Mn1 Ni2 V1 Zn2 (space group P2) was studied in ML-DFT-r2SCAN, where its resistivity times mean free path equals 23.2 ×10⁻¹⁶ Ω m².
Within ML-DFT-r2SCAN, Co4 S1 V1 (space group I-42d) is found to have a resistivity times mean free path of 20.8 ×10⁻¹⁶ Ω m².
Al1 Ga2 Si2 (space group C2/m) was studied in ML-DFT-r2SCAN, where its resistivity times mean free path equals 15.5 ×10⁻¹⁶ Ω m².
Within ML-DFT-r2SCAN, Sr4Zn4In12Ga3Pd9 (space group I422) is found to have a resistivity times mean free path of 20.9 ×10⁻¹⁶ Ω m².
Fe5 N2 Pt1 Rh2 (space group P2/m) was studied in ML-DFT-r2SCAN, where its resistivity times mean free path equals 16.9 ×10⁻¹⁶ Ω m².
Within ML-DFT-r2SCAN, Al1 As2 P3 Sb2 Sc10 Se2 (space group P3m1) is found to have a resistivity times mean free path of 31.8 ×10⁻¹⁶ Ω m².
Within ML-DFT-r2SCAN, Sr4Pd3P (space group Pmm2) is found to have a resistivity times mean free path of 38.5 ×10⁻¹⁶ Ω m².
Within ML-DFT-r2SCAN, CoPd6Pb (space group P4/mmm) is found to have a resistivity times mean free path of 15.2 ×10⁻¹⁶ Ω m².
Mn5 Si6 W5 (space group Cm) was studied in ML-DFT-r2SCAN, where its resistivity times mean free path equals 33.0 ×10⁻¹⁶ Ω m².
Ga3 Mg1 Y2 (space group Cmmm) was studied in ML-DFT-r2SCAN, where its resistivity times mean free path equals 17.7 ×10⁻¹⁶ Ω m².
Cu2 In5 Y1 (space group Immm) was studied in ML-DFT-r2SCAN, where its resistivity times mean free path equals 18.7 ×10⁻¹⁶ Ω m².
Li4Ba3Sb4 (space group Immm) was studied in ML-r2SCAN+rVV10, where its resistivity times mean free path equals 237 ×10⁻¹⁶ Ω m².